Predictions of a model fitted to DFT (not calculations):

When Ca5Cu4S7 (calcium copper sulfide) [Cmc2_1] is calculated with ML-r2SCAN+rVV10 and r2SCAN, the largest longitudinal piezoelectric charge coefficient is 5 pC/N. We ran ML-DFT (r2SCAN) on Zr2Sn3BAsO13 [P21] and found that its largest longitudinal piezoelectric charge coefficient is 7 pC/N. When Ra2Si5N8 [Pmn2_1] is calculated with ML-DFT (r2SCAN), the largest longitudinal piezoelectric charge coefficient is 1 pC/N. When AgCoAl2S4 (silver cobalt aluminum sulfide) [I-42m] is calculated with ML-DFT (r2SCAN), the largest longitudinal piezoelectric charge coefficient is 3 pC/N. We ran ML-DFT (r2SCAN) on Ba2Zr5N8 (barium zirconium nitride) [Pmn2_1] and found that its largest longitudinal piezoelectric charge coefficient is 6 pC/N. We ran ML-r2SCAN and HSE06 on VIO5 [P2_1] and found that its largest longitudinal piezoelectric charge coefficient is 37 pC/N. When CoGeO2 [P1] is calculated with ML-r2SCAN+U and HSE06, the largest longitudinal piezoelectric charge coefficient is 34 pC/N. We ran ML-r2SCAN+U and HSE06 on Fe2Be2GeSiO8 [R3] and found that its largest longitudinal piezoelectric charge coefficient is 2 pC/N. We ran ML-DFT (r2SCAN) on Ni2O3 (nickel oxide) [Fdd2] and found that its largest longitudinal piezoelectric charge coefficient is 2 pC/N. We ran ML-DFT (r2SCAN) on Th2Ge3P7Au7 [P21] and found that its largest longitudinal piezoelectric charge coefficient is 3 pC/N. We ran ML-r2SCAN+U and HSE06 on K4YTi11O26 (potassium yttrium titanium oxide) [P3] and found that its largest longitudinal piezoelectric charge coefficient is 8 pC/N. We ran ML-DFT (r2SCAN) on Lu7MnNiBi7Se23 [R3c] and found that its largest longitudinal piezoelectric charge coefficient is 13 pC/N. When Ga2MoO6 (gallium molybdenum oxide) [C2] is calculated with ML-DFT (r2SCAN), the largest longitudinal piezoelectric charge coefficient is 11 pC/N. We ran ML-DFT (r2SCAN) on Ca2LaPN4 [Pmn21] and found that its largest longitudinal piezoelectric charge coefficient is 35 pC/N. When AcAlMoO6 [P312] is calculated with ML-DFT (r2SCAN), the largest longitudinal piezoelectric charge coefficient is 5 pC/N. When CdBeS2 (cadmium beryllium sulfide) [I-42d] is calculated with ML-DFT (r2SCAN), the largest longitudinal piezoelectric charge coefficient is 2 pC/N. When Si2BN [I-42d] is calculated with ML-DFT (r2SCAN), the largest longitudinal piezoelectric charge coefficient is 1 pC/N. We ran ML-DFT (r2SCAN) on Y3AlSe6 (yttrium aluminum selenide) [Cmc2_1] and found that its largest longitudinal piezoelectric charge coefficient is 2 pC/N. When MgP2 (magnesium phosphide) [Pna2_1] is calculated with ML-DFT (r2SCAN), the largest longitudinal piezoelectric charge coefficient is 2 pC/N. We ran ML-DFT (r2SCAN) on Na2ZnGeS4 [Pc] and found that its largest longitudinal piezoelectric charge coefficient is 13 pC/N. When Na2GeTe2Se [Cmc21] is calculated with ML-r2SCAN+rVV10 and r2SCAN, the largest longitudinal piezoelectric charge coefficient is 10 pC/N. When CdAg2GeO4 [Pc] is calculated with ML-DFT (r2SCAN), the largest longitudinal piezoelectric charge coefficient is 21 pC/N. We ran ML-r2SCAN+rVV10 and r2SCAN on Ag2GeTe2S [Cmc2_1] and found that its largest longitudinal piezoelectric charge coefficient is 5 pC/N. When BaCoRuO6 (barium cobalt ruthenium oxide) [P312] is calculated with ML-r2SCAN+U and HSE06, the largest longitudinal piezoelectric charge coefficient is 4 pC/N. When BiY3Sc4S12 (bismuth yttrium scandium sulfide) [Pm] is calculated with ML-DFT (r2SCAN), the largest longitudinal piezoelectric charge coefficient is 6 pC/N. We ran ML-DFT (r2SCAN) on BaSe2H2 [Cm] and found that its largest longitudinal piezoelectric charge coefficient is 10 pC/N. We ran ML-DFT (r2SCAN) on CaBi2SnO6 (calcium bismuth tin oxide) [R3] and found that its largest longitudinal piezoelectric charge coefficient is 93 pC/N. We ran ML-DFT (r2SCAN) on Ca3Sn2O7 (calcium tin oxide) [Cmc2_1] and found that its largest longitudinal piezoelectric charge coefficient is 3 pC/N. We ran ML-DFT (r2SCAN) on PtCuTeO6 [P312] and found that its largest longitudinal piezoelectric charge coefficient is 2 pC/N. We ran ML-r2SCAN+rVV10 and r2SCAN on MgLi2SiTe4 [I-42m] and found that its largest longitudinal piezoelectric charge coefficient is 3 pC/N. When CdBeTe2 [Pna21] is calculated with ML-DFT (r2SCAN), the largest longitudinal piezoelectric charge coefficient is 1 pC/N. When ordered MgTe0.25S0.75 [R3m] is calculated with ML-r2SCAN+rVV10 and r2SCAN, the largest longitudinal piezoelectric charge coefficient is 7 pC/N.